Estimates, from a fitted model

compound | ML-estimated atomic volume [Å³]
Cu3As0.02P1.98O8 | 10.87
B5FMg5Sr2 | 16.23
AsFeSe2Te (space group R-3, no. 148) | 23.6
As7ClCuPSe7 | 26.7
Dy5Os4 (space group Pnma, no. 62) | 21.4
Ca3P4Sn2 | 24.4
Nb2NiH12C4N8O8 | 10.40
Li6N4O12Sr3 | 11.96
Ag2F7FeSc | 13.90
F9K3N3Ru11 | 14.28
Tl2VOF5 | 16.81
NaSe2Sm | 26.5
Hg3S9TaTe | 24.5
CI2Te2 | 33.1
Br3CLiO3S | 21.5
CdCl6Rh (space group R-3, no. 148) | 23.3
Nd2.4La0.6Co13O2 | 13.86
Ag3BaPS5 | 22.6
O26Pb3TeTi3V6 | 13.77
Rb4CdAs2 | 42.2
La2Mo3Se9 | 23.1
KPb2Br4.8I0.2 | 31.8
LiBr0.5Cl0.5 | 19.21
Gd2NaO6Ta | 13.13
CoCrO6Sb | 10.60
Cd3Hf3N | 18.14
ZnTe0.85S0.15 | 26.7
Ag3NbTe4 | 30.9
Cu2Ge2NiS2Sr2 | 18.90
RbAgH6C6O7 | 11.29
K2O13P4Si | 13.59
Sr2CaMo0.1Os0.9O6 | 13.63